Machine-learned estimates follow: all values approximate what the named method would give, and none is a calculation or measurement. Some random noise has been added.

According to surrogate r2SCAN, the minimum segregation energy (interface minus semiconductor interior, at the most favourable site) for one Sc atom in an interstitial position at the boundary between Ge(111) and a film of GdSi2 (remark: an idealized interface) equals -2.16 eV.
System: Zn at an interstitial site at the interface of GdSi2 on Ge(001) (remark: an idealized interface); functional: surrogate r2SCAN; energy of segregation (dopant at the optimal interface site minus dopant in the semiconductor): -2.0 eV.
The surrogate r2SCAN data give the dopant segregation energy (best interface site relative to the semiconductor interior, negative if the interface is preferred) for a single Sc interstitial at the plane of contact between Ag and Ge(111) (remark: an idealized interface) as -1.7 eV.
The surrogate r2SCAN number for the segregation energy (best interface site versus semiconductor bulk, negative values favour pile-up) of an interface between TiGe2 and Ge(111) containing an interstitial Au atom (remark: an idealized interface) is -1.8 eV.
The solute segregation energy (energy with the dopant at its preferred interface site less that with it in the semiconductor) that surrogate r2SCAN assigns to an interface between MnSi (FeSi type) and SiGe(001) containing the Al_i defect (remark: an idealized interface) is about -2.4 eV.
The short answer is that the surrogate r2SCAN solute segregation energy (energy with the dopant at its preferred interface site less that with it in the semiconductor) for the Pd_i defect in the interfacial region of HfO2/Ge(001) (remark: an idealized interface; a learned potential made the glass) is -0.1 eV.
Checked the surrogate r2SCAN interfacial segregation energy for the CaGe2/Si(111) interface with the Zn interstitial (remark: an idealized interface) and got -0.54 eV.
